Machine-learning estimates, not calculations

Compound; Symmetry; System; Theory; Remark; Result
zincblende AlAs; F-43m; manganese–vacancy defect pair (Mnᵢ–V_Al); estimated hybrid DFT (HSE06); -; pairing energy (> 0 is attractive) for (V_Al-Mnᵢ)• from V_Al× + Mnᵢ• 1.72 eV
bixbyite In₂O₃; -; ruthenium diffusing interstitially, charge state +1; ML-DFT (r2SCAN); -; migration barrier 1.22 eV
InGaZnO₄; P2/m; yttrium–iron defect pair (Y_Zn–Fe_Zn), ordered mixed crystal; ML-estimated hybrid DFT (HSE06); shallow levels aren't counted; (2+/+) thermodynamic transition level above the valence band edge 1.79 eV
zincblende ZnTe; -; chromium–tin defect pair (Crᵢ–Sn_Zn); estimated hybrid DFT (HSE06); shallow levels aren't counted; (+/0) thermodynamic transition level above the valence band edge 0.96 eV
zincblende CdTe; -; phosphorus diffusing interstitially, charge state +1; ML-predicted hybrid DFT (HSE06); -; migration barrier 0.72 eV
diamond cubic Si; -; vanadium interstitial next to the copper interstitial; ML-estimated hybrid DFT (HSE06); -; pairing energy (> 0 is attractive) for neutral defects 0.93 eV
4H-SiC; P63mc; As on Si's site next to Li on C's site; ML-hybrid DFT (HSE06); -; pairing energy (> 0 is attractive) for neutral defects 3.44 eV
theta-Al2O3; C2/m; Mg on Al's site next to Y on Al's site; surrogate hybrid DFT (HSE06); -; pairing energy (> 0 is attractive) for (Mg_Al-Y_Al)× from Mg_Al× + Y_Al× 0.37 eV
zincblende SiGe; -; nitrogen–antimony defect pair (Nᵢ–Sb_Si), ordered mixed crystal; ML-hybrid DFT (HSE06); -; pairing energy (> 0 is attractive) for neutral defects 1.06 eV
rocksalt ZrN; -; zirconium-vacancy-assisted migration of zirconium-site niobium; surrogate DFT (r2SCAN); -; migration barrier 4.49 eV
C; Fd-3m; selenium–scandium defect pair (Se_C–Sc_C); estimated hybrid DFT (HSE06); shallow levels aren't counted; (2+/+) thermodynamic transition level above the valence band edge 0.09 eV
β-Ga₂O₃; C2/m; magnesium–lanthanum defect pair (Mg_Ga–La_Ga); ML-estimated hybrid DFT (HSE06); -; pairing energy (> 0 is attractive) for (La_Ga-Mg_Ga)• from La_Ga• + Mg_Ga× 0.46 eV